{"formula": "AgMn5Cl12", "sg": "C2/m", "xc": "ML-r²SCAN+U+rVV10", "hole effective mass mh* [m_e]": 6.1}
{"formula": "NaLi7VF12", "sg": "R3", "xc": "ML-r²SCAN", "hole effective mass mh* [m_e]": 38}
{"formula": "calcium amide (Ca(NH2)2)", "sg": "P2_1/c", "xc": "ML-r²SCAN", "hole effective mass mh* [m_e]": 2.46}
{"formula": "KTaTe2", "sg": "P6_3/mmc", "xc": "ML-r²SCAN+rVV10", "hole effective mass mh* [m_e]": 0.83}
{"formula": "Cs7Pu3InGa6S20", "sg": "C2/m", "xc": "ML-r²SCAN+rVV10", "hole effective mass mh* [m_e]": 5.1}
{"formula": "CaAg2WS4", "sg": "P-1", "xc": "ML-r²SCAN", "hole effective mass mh* [m_e]": 0.93}
{"formula": "Cs2PbNb2O7", "sg": "Imm2", "xc": "ML-r²SCAN", "hole effective mass mh* [m_e]": 1.89}
{"formula": "RaHAt", "sg": "P4/nmm", "xc": "ML-r²SCAN", "hole effective mass mh* [m_e]": 1.05}
{"formula": "CsVWF6", "sg": "Imma", "xc": "ML-r²SCAN+U", "hole effective mass mh* [m_e]": 8.5}
{"formula": "AlAs(P2O7)2", "sg": "Amm2", "xc": "ML-r²SCAN", "hole effective mass mh* [m_e]": 4.3}
{"formula": "Na4Ga6Ni4O15", "sg": "C2/m", "xc": "ML-r²SCAN+U", "hole effective mass mh* [m_e]": 5.0}
{"formula": "Y3SBr7", "sg": "P3m1", "xc": "ML-r²SCAN+rVV10", "hole effective mass mh* [m_e]": 2.58}
{"formula": "C24H22K2O12As4", "sg": "P-1", "xc": "ML-r²SCAN+rVV10", "hole effective mass mh* [m_e]": 9.6}
{"formula": "Fr2MnH5", "sg": "I4mm", "xc": "ML-r²SCAN", "hole effective mass mh* [m_e]": 5.1}
{"formula": "C18H10F8", "sg": "P-1", "xc": "ML-r²SCAN+rVV10", "hole effective mass mh* [m_e]": 5.4}
{"formula": "NaYP2O7", "sg": "Cmcm", "xc": "ML-r²SCAN", "hole effective mass mh* [m_e]": 3.04}
{"formula": "TiInO3", "sg": "P31m", "xc": "ML-r²SCAN+U", "hole effective mass mh* [m_e]": 1.55}
{"formula": "Y3TmH4O8", "sg": "P-1", "xc": "ML-r²SCAN, averaged at 300 K, over all directions", "average hole effective mass [m_e]": 3.6}
{"formula": "Cs2NaTi5BiO13", "sg": "P2_1/c", "xc": "ML-r²SCAN", "hole effective mass mh* [m_e]": 10.5}
{"formula": "LaBi3O4Br4", "sg": "Pbcm", "xc": "ML-r²SCAN+rVV10", "hole effective mass mh* [m_e]": 1.85}
{"formula": "ZnYBiSe", "sg": "R3m", "case": "carriers: both", "xc": "ML-HSE06 with spin-orbit coupling where it matters, averaged at 300 K", "avg. mh* at the HSE06 level [m_e]": 0.219}
{"formula": "ThBr3Cl", "sg": "C2/m", "xc": "ML-r²SCAN+rVV10", "hole effective mass mh* [m_e]": 1.66}
{"formula": "BaMgWF7", "sg": "P2_1/c", "xc": "ML-r²SCAN+U", "hole effective mass mh* [m_e]": 31.8}
{"formula": "KNaAg2I4", "sg": "I222", "xc": "ML-r²SCAN+rVV10", "hole effective mass mh* [m_e]": 0.63}
{"formula": "BaAgScSe2S", "sg": "Cmcm", "xc": "ML-r²SCAN", "hole effective mass mh* [m_e]": 0.63}
{"formula": "Nb2RuPdSn2", "sg": "P4_1", "xc": "ML-r²SCAN, without spin-orbit coupling, averaged at 300 K, over all directions", "average hole effective mass [m_e]": 1.40}
{"formula": "Dy3CuVS7", "sg": "P6_3", "xc": "ML-r²SCAN", "hole effective mass mh* [m_e]": 2.14}
{"formula": "Sr2P2TeO10", "sg": "Pbca", "xc": "ML-r²SCAN", "hole effective mass mh* [m_e]": 11.0}
{"formula": "Cd6Te3Br2F8", "sg": "P4bm", "xc": "ML-r²SCAN+rVV10", "hole effective mass mh* [m_e]": 0.88}
{"formula": "ordered Ba0.5Sr0.5As", "sg": "P-62m", "xc": "ML-r²SCAN+rVV10", "hole effective mass mh* [m_e]": 0.77}
{"formula": "FrV2SbO8", "sg": "P-3", "xc": "ML-r²SCAN", "hole effective mass mh* [m_e]": 5.6}
{"formula": "KLiLu2F8", "sg": "P-42c", "xc": "ML-r²SCAN", "hole effective mass mh* [m_e]": 13.6}